Surrogate-model predictions

antifluorite Rh₂P(110) on a hexagonal MoN(101̄0) substrate
functional: estimated r2SCAN+rVV10
ideal work of separation (W_sep): 3.02 J m⁻²

Fm-3m Au(111) on R-3c RhF3(0001)
functional: estimated r2SCAN+rVV10
remark: this method failed a lab check: work of separation
ideal work of separation (W_sep): 1.32 J m⁻²

tetragonal NbPd₃(001) on a tetragonal ZnSnP₂(110) substrate
functional: estimated r2SCAN+rVV10
remark: this method failed a lab check: work of separation
ideal work of separation (W_sep): 2.78 J m⁻²

Pm-3m CsPbF3(100) on Fm-3m CdO(100)
functional: estimated r2SCAN+rVV10
ideal work of separation (W_sep): 0.6 J m⁻²

hexagonal WB₂(0001) on a body-centered tetragonal In(101) substrate
functional: estimated r2SCAN+rVV10
ideal work of separation (W_sep): 2.75 J m⁻²

tetragonal AgGaSe₂(101) on a cubic SrSe(100) substrate
functional: estimated r2SCAN+rVV10
ideal work of separation (W_sep): 0.42 J m⁻²

fcc Cu(111) on a cubic NaBr(110) substrate
functional: estimated r2SCAN+rVV10
remark: this method failed a lab check: work of separation
ideal work of separation (W_sep): 0.47 J m⁻²

P3221 SiO2(10-11) on Fm-3m Mg2Sn(110)
functional: estimated r2SCAN+rVV10
ideal work of separation (W_sep): 2.3 J m⁻²

cubic Ir(111) on an orthorhombic SrV₂O₆(100) substrate
functional: estimated r2SCAN+rVV10
remark: this method failed a lab check: work of separation
ideal work of separation (W_sep): 0.74 J m⁻²

antiperovskite K₃OI(110) on a cubic BaF₂(110) substrate
functional: estimated r2SCAN+rVV10
ideal work of separation (W_sep): 0.56 J m⁻²

cubic YIr₂(111) on a hexagonal C(0001) substrate
functional: estimated r2SCAN+rVV10
ideal work of separation (W_sep): 1.24 J m⁻²

P4/mmm NbIr(101) on Fd-3m Bi2Ru2O7(111)
functional: estimated r2SCAN+rVV10
ideal work of separation (W_sep): 3.24 J m⁻²